In place of calculations or measurements, all entries below give a machine-learned model's estimate of what the named method would yield. Some random noise has been added.

Entry for the Na(110)/SrF2(111) (fluorite structure) junction incorporating P at a dose of 9.7e14 cm^-2 (remark: this method failed a lab check: a work of adhesion's change between two substrates): estimated r2SCAN+rVV10 separation energy per unit area (after relaxation, impurity kept on the side that minimizes the energy) = about 0.21 J/m2.
The predicted interfacial segregation energy for Sn on Si(001) with a single Sb atom replacing Si at the interface (remark: an idealized interface), using estimated r2SCAN, is about -1.02 eV.
The entry for the V(110)/PbF2(111) (fluorite structure) junction incorporating Cl at a dose of 6.7e14 cm^-2 (remark: not checked against measurements) records the estimated r2SCAN interfacial work of separation as 0.2 J/m².
The predicted relaxed work of adhesion for the Pb(001)/TaN-ended ε-TaN-type TaN(11-21) interface after the addition of H at 1.67 monolayer coverage (remark: this method has passed no lab check, and failed one on pairs that react), using estimated r2SCAN+rVV10, is about 0.7 J/m².
For the Ag(001)/W2C(111) (ζ-Fe2N structure) interface with a sheet density of 6.1e14 Cl atoms per cm² (remark: not checked against measurements), estimated r2SCAN gives the work of separation as 0.2 J/m2.
Question: For interstitial B at the interface of Ge(110) with an overlayer of Ir2Si (remark: an idealized interface), what is the segregation energy (dopant energy at the best interface site minus that inside the semiconductor) in estimated r2SCAN? Answer: about -3.37 eV.
The estimated HSE06 total complex binding energy (summed formation energies of the neutral constituents minus that of the neutral cluster) for the MgZnV cluster in silicon is 4.22 eV.
